Rough figures, taken from calculations and perturbed at random

Calculations on the C_O-Cu_i complex in monoclinic HfO2 with approximate HSE06 (remark: the host may rearrange around C_O–Cu_i(+4); a level of C_O–Cu_i may be missing) yield a binding energy (positive if they attract) (C_O(+3) + Cu_i(+1) → C_O–Cu_i(+4)) of 0.3 eV.

With approximate HSE06, we obtain for Sn at a site normally held by Ga as a nearest neighbour of N substituting for O in β-Ga2O3 a transition level below conduction band (+1/0) of 3.01 eV.

Calculations on a missing O atom beside a C atom occupying an O site in m-ZrO2 with approximate HSE06 (remark: C_O–v_O(+8) is lower with its parts further apart; the host may rearrange around C_O–v_O(+8); C_O–v_O(+8) may not be converged; C_O(+6) may not be converged) yield a binding energy (positive if they attract) (C_O(+6) + v_O(+2) → C_O–v_O(+8)) of -2.45 eV.

Calculations on F on O's site next to interstitial F in bixbyite In2O3 in Ia-3 with approximate HSE06 (remark: F_i can rearrange into a lower defect) yield a binding energy for all-neutral constituents of 2.46 eV.

With approximate HSE06, we obtain for the nearest-neighbour configuration of Ga substituting for Si and the V_Si defect in 4H-SiC in P63mc (remark: Ga_Si–v_Si can rearrange into a lower defect; v_Si can rearrange into a lower defect) a binding energy of the pair in charge state -3 of -1.05 eV.

Calculations on As at a site normally held by N as a nearest neighbour of a single Cd atom replacing Ga in wurtzite GaN with approximate HSE06 (remark: As_N–Cd_Ga(+3) can rearrange into a lower defect; As_N–Cd_Ga can rearrange into a lower defect) yield a position of the +3/+1 level above the VBM of 0.41 eV.

Calculations on N migration by the vacancy mechanism in Y2O3 in Ia-3 (bixbyite, on O's site, paired with a vacancy of O, charge -1) with approximate r2SCAN (remark: At the highest saddle the closed shell isn't the lowest electronic state) yield a rate-limiting migration barrier (in all three dimensions) of 2.71 eV.

Calculations on a vacancy left by a missing N atom in the first coordination shell of the C_N substitutional defect in h-BN in P63/mmc with approximate HSE06 (remark: C_N–v_N(-1) has rearranged away from the named sites) yield a binding energy associated with C_N(-1) + v_N(0) → C_N–v_N(-1) of 1.12 eV.

With approximate HSE06, we obtain for a Mn_i interstitial beside Ga at a Si site in diamond cubic Si in Fd-3m a binding energy with the Fermi level at the valence band's top of 1.3 eV.

Calculations on the S_C-Si_C complex in C in Fd-3m with approximate HSE06 yield a (+2/+1) level measured from the valence band maximum of 2.48 eV.

With approximate HSE06, we obtain for C on the O site paired with C on the O site in α-quartz SiO2 a binding energy (positive if they attract) (between neutral defects) of 5 eV.

With approximate HSE06, we obtain for the N_O substitutional defect and Ti substituting for Hf on neighbouring sites in hafnon, HfSiO4 a binding energy (positive if they attract) (between neutral defects) of -0.03 eV.

With approximate HSE06, we obtain for a nearest-neighbor pair of N substituting for O and C in place of one O atom in α-Al2O3 an energy released by the reaction C_O(+1) + N_O(0) → C_O–N_O(+1) of 2.91 eV.

Calculations on the Ca_Al-Zn_Al pair in wurtzite AlN with approximate HSE06 yield a binding energy for Ca_Al(-1) + Zn_Al(-1) → Ca_Al–Zn_Al(-2) of -0.05 eV.

With approximate HSE06, we obtain for Al substituting for Hf immediately neighbouring Ta at a site normally held by Hf in HfZrO4 in Pc (an ordered alloy) an association energy for Al_Hf(-1) + Ta_Hf(-1) → Al_Hf–Ta_Hf(-2) of -0.23 eV.

Calculations on one Sb atom in place of a host Sn atom and Ta at a site normally held by Sn side by side in rutile SnO2 with approximate HSE06 yield a neutral-state association energy of -0.73 eV.